Estimates for ideal, clean interfaces

## Pnma Fe3C(010) on Pm-3m FeCo(110)
surrogate r2SCAN+rVV10 results
ideal work of separation: 4.73 J/m2

## FePd(001)/Co₂MnGa(110) interface
surrogate r2SCAN+rVV10 results
ideal work of separation: 4.28 J/m2

## PdAs₂(110)/YGe(010) interface
surrogate r2SCAN+rVV10 results
ideal work of separation: 2.17 J/m2

## NdB₆(111)/ZrSe₂(0001) interface
surrogate r2SCAN+rVV10 results
remark: this method failed a lab check: work of separation
ideal work of separation: 0.47 J/m2

## Ir₂Si(100)/NiGe(101) interface
surrogate r2SCAN+rVV10 results
ideal work of separation: 3.76 J/m2

## YSb(100)/Dy(10-10) interface
surrogate r2SCAN+rVV10 results
ideal work of separation: 1.5 J/m2

## NdPt₂(100)/TiSi₂(010) [Cmcm] interface
surrogate r2SCAN+rVV10 results
ideal work of separation: 3.54 J/m2

## TiAl(110)/HfTe₃(001) interface
surrogate r2SCAN+rVV10 results
ideal work of separation: 1.39 J/m2

## Nd₂O₃(0001)/ZnCN₂(110) interface
surrogate r2SCAN+rVV10 results
ideal work of separation: 0.93 J/m2

## Rb₂S₃(010)/MgO(100) interface
surrogate r2SCAN+rVV10 results
ideal work of separation: 0.4 J/m2

## Ti₅Te₄(110)/SrMg₂Sb₂(10-11) interface
surrogate r2SCAN+rVV10 results
remark: this method failed a lab check: work of separation
ideal work of separation: 0.52 J/m2

## Sb(0001)/TmTl(100) interface
surrogate r2SCAN+rVV10 results
ideal work of separation: 1.84 J/m2

## Pm-3m LaPb3(110) on Im-3m W(100)
surrogate r2SCAN+rVV10 results
ideal work of separation: 2.81 J/m2

## ZrW₂(100)/rhombohedral LaAlO₃(01-12) interface
surrogate r2SCAN+rVV10 results
remark: this method failed a lab check: work of separation
ideal work of separation: 2.84 J/m2

## Pd(110)/Mo₃Si(100) interface
surrogate r2SCAN+rVV10 results
ideal work of separation: 4.92 J/m2

## Ni₃Se₂(10-11)/Ba₂BiSbO₆(01-12) interface
surrogate r2SCAN+rVV10 results
remark: this method failed a lab check: work of separation
ideal work of separation: 0.76 J/m2